Compound, Space group, Functional, Cohesive energy E_c [eV/atom]
Ca2PaAu6, P-3m1, ML-r2SCAN, 4.11
Au5Ga2Mg9Pt2Y, "P1, #1", ML-r2SCAN, 3.44
AgAs6Mg4SbSr6, "P-1, #2", ML-r2SCAN+rVV10, 3.54
Au4In4Mn, "Imm2, #44", ML-r2SCAN, 3.13
Ba5Ta3, "Pnna, #52", ML-r2SCAN+rVV10, 4.03
InMgRhY, "F-43m, #216", ML-r2SCAN, 3.95
PSb5Te4, "I4/mmm, #139", ML-r2SCAN, 2.50
MnO3Tl2, "Cmc21, #36", ML-r2SCAN, 3.88
Nb4Fe4Co12B3C, P-6m2, ML-r2SCAN, 5.49
CaF6Sr2, "Immm, #71", ML-r2SCAN+rVV10, 5.51
F8SrTl2, "P4/mmm, #123", ML-r2SCAN, 3.70
C5Hf6Sb2, "R-3m, #166", ML-r2SCAN+rVV10, 7.44
Al2RuO5, P21/c, ML-r2SCAN, 5.94
F6LiRh, "R-3, #148", ML-r2SCAN+rVV10, 3.61
LiKPdF6, I4/mmm, ML-r2SCAN, 3.55
Te8Y4Zn, "Pm, #6", ML-r2SCAN, 4.12
CS3Tl, "R-3, #148", ML-r2SCAN+rVV10, 3.88
Ca3F8Hg, "R3m, #160", ML-r2SCAN, 4.72
Ba2GaRhSe5, "P-1, #2", ML-r2SCAN, 4.15
Ba8InN2, "Fmmm, #69", ML-r2SCAN+rVV10, 3.13
KBa2Nb3Ru8Sn5, P4/mmm, ML-r2SCAN, 5.16
Fe4PS7, R3, ML-r2SCAN, 4.03
AgLa2Si, "P21/m, #11", ML-r2SCAN, 4.37
FeGeRh2, "I4/mmm, #139", ML-r2SCAN, 5.28
LaSc2YZn4, "R-3m, #166", ML-r2SCAN, 3.07
Cu2Ga2ScY2Zr, "F-43m, #216", ML-r2SCAN, 4.36
LaLiO2, "Pnma, #62", ML-r2SCAN, 5.84
Rb3TlZr4Te10, R3, ML-r2SCAN+rVV10, 4.03
CaCoDyPt, "P-6m2, #187", ML-r2SCAN, 4.78
CHf3La2N4, "R-3m, #166", ML-r2SCAN, 7.03
Ag6Ir4Pd2Pt3Sc16Sr24, "I4mm, #107", ML-r2SCAN, 3.58
ZrCoNi2P, Pmmn, ML-r2SCAN+rVV10, 5.60